Estimates for ideal, clean interfaces

{"compound": "TiW(110) (Fd-3m) [bcc (110)]/RbNdSe2(10-14) (R-3m)", "method": "ML-estimated r2SCAN+rVV10", "remark": "this method failed a lab check: work of separation", "work of separation [J/m²]": 1.39}
{"compound": "TaC(100) (Fm-3m)/B6As(10-11) (R-3m)", "method": "ML-estimated r2SCAN+rVV10", "remark": "this method failed a lab check: work of separation", "work of separation [J/m²]": 1.58}
{"compound": "Y2C3(110) (I-43d)/ThRh3(110) (Pm-3m)", "method": "ML-estimated r2SCAN+rVV10", "work of separation [J/m²]": 3.65}
{"compound": "P-31c Ti6O(0001) on P-3m1 TiSe2(0001)", "method": "ML-estimated r2SCAN+rVV10", "work of separation [J/m²]": 2.73}
{"compound": "Fm-3m Au(110) on Im-3m Mo(100)", "method": "ML-estimated r2SCAN+rVV10", "work of separation [J/m²]": 3.79}
{"compound": "TaO2(110) (P4_2/mnm)/BiF3(100) (Pnma)", "method": "ML-estimated r2SCAN+rVV10", "remark": "this method failed a lab check: work of separation", "work of separation [J/m²]": 1.54}
{"compound": "Ni3Sn4(100) (C2/m)/BiOCl(001) (P4/nmm)", "method": "ML-estimated r2SCAN+rVV10", "remark": "this method failed a lab check: work of separation", "work of separation [J/m²]": 0.87}
{"compound": "Rh(111) (Fm-3m)/Ru5Si3(110) (Pbam)", "method": "ML-estimated r2SCAN+rVV10", "work of separation [J/m²]": 4.49}
{"compound": "V(110) coating on cuprite-type Cu2O(111)", "method": "ML-estimated r2SCAN+rVV10", "remark": "this method failed a lab check: a work of adhesion's change between two substrates", "work of separation [J/m²]": 4.11}
{"compound": "TiC(100) (Fm-3m)/Re(0001) (P6_3/mmc)", "method": "ML-estimated r2SCAN+rVV10", "work of separation [J/m²]": 4.16}
{"compound": "Nb2AlC(10-10) (P6_3/mmc)/HfRu(110) (Pm-3m)", "method": "ML-estimated r2SCAN+rVV10", "work of separation [J/m²]": 3.41}
{"compound": "ThRh3(100) (Pm-3m)/Li3Sb(100) (Fm-3m)", "method": "ML-estimated r2SCAN+rVV10", "remark": "this method failed a lab check: work of separation", "work of separation [J/m²]": 2.67}
{"compound": "I41md NbP(001) on C2/m Y2Si2O7(110)", "method": "ML-estimated r2SCAN+rVV10", "remark": "this method failed a lab check: work of separation", "work of separation [J/m²]": 2.03}
{"compound": "PdCoO2(01-12) (R-3m)/MgB7(010) (Imma)", "method": "ML-estimated r2SCAN+rVV10", "remark": "this method failed a lab check: work of separation", "work of separation [J/m²]": 2.53}
{"compound": "Sr(10-10) (P6_3/mmc)/InN(0001)B (P6_3mc)", "method": "ML-estimated r2SCAN+rVV10", "remark": "this method failed a lab check: work of separation", "work of separation [J/m²]": 2.86}
{"compound": "R-3m B13C2(0001) on Pnma K2SO4(100)", "method": "ML-estimated r2SCAN+rVV10", "remark": "this method failed a lab check: work of separation", "work of separation [J/m²]": 0.65}
{"compound": "TiGa3(001) (I4/mmm)/Ta3AlC2(0001) (P6_3/mmc)", "method": "ML-estimated r2SCAN+rVV10", "work of separation [J/m²]": 4.49}
{"compound": "Ni(111) coating on Al-terminated 211 MAX-type Nb2AlC(0001)", "method": "ML-estimated r2SCAN+rVV10", "remark": "this method has passed no lab check, and failed one on pairs that react", "work of separation [J/m²]": 4.54}
{"compound": "V3Sn(110) (Pm-3n)/Ti3AlC(100) (Pm-3m)", "method": "ML-estimated r2SCAN+rVV10", "work of separation [J/m²]": 4.37}
{"compound": "P213 RhSi(100) on P-6m2 WC(10-10)", "method": "ML-estimated r2SCAN+rVV10", "work of separation [J/m²]": 3.34}
{"compound": "ZrRu(110) (Pm-3m)/ZnS(100) (F-43m)", "method": "ML-estimated r2SCAN+rVV10", "remark": "this method failed a lab check: work of separation", "work of separation [J/m²]": 2.34}
{"compound": "Pnma Ir3Si4(100) on Fm-3m LuS(100)", "method": "ML-estimated r2SCAN+rVV10", "work of separation [J/m²]": 2.33}
{"compound": "CdS(100) (F-43m)/InGaAs2(100) (P-4m2) [zincblende (110)]", "method": "ML-estimated r2SCAN+rVV10", "work of separation [J/m²]": 1.03}
{"compound": "Pm-3m ThRh3(110) on I4/mmm TiH2(101)", "method": "ML-estimated r2SCAN+rVV10", "work of separation [J/m²]": 3.51}
{"compound": "NiSb(10-10) (P6_3/mmc)/LaOCl(001) (P4/nmm)", "method": "ML-estimated r2SCAN+rVV10", "remark": "this method failed a lab check: work of separation", "work of separation [J/m²]": 0.25}
{"compound": "Im-3m W(110) on Cmcm TaB(001)", "method": "ML-estimated r2SCAN+rVV10", "work of separation [J/m²]": 5.48}
{"compound": "TiRe(110) (Pm-3m)/Ti3InN(100) (Pm-3m)", "method": "ML-estimated r2SCAN+rVV10", "work of separation [J/m²]": 4.24}
{"compound": "VRh3(111) (Pm-3m)/Ta2AlC(0001) (P6_3/mmc)", "method": "ML-estimated r2SCAN+rVV10", "work of separation [J/m²]": 5.79}
{"compound": "TiB2(0001) (P6/mmm)/Gd3NbO7(111) (Cmcm)", "method": "ML-estimated r2SCAN+rVV10", "remark": "this method failed a lab check: work of separation", "work of separation [J/m²]": 2.92}
{"compound": "ZrSiSe(001) (P4/nmm)/AlN(10-10) (P6_3mc)", "method": "ML-estimated r2SCAN+rVV10", "remark": "this method failed a lab check: work of separation", "work of separation [J/m²]": 0.52}
{"compound": "RuAl(110) coating on rock salt-type ZrN(110)", "method": "ML-estimated r2SCAN+rVV10", "remark": "this method has passed no lab check, and failed one on pairs that react", "work of separation [J/m²]": 3.55}
{"compound": "TiSi(110) (Pnma)/La2O3(01-11) (P-3m1)", "method": "ML-estimated r2SCAN+rVV10", "remark": "this method failed a lab check: work of separation", "work of separation [J/m²]": 1.35}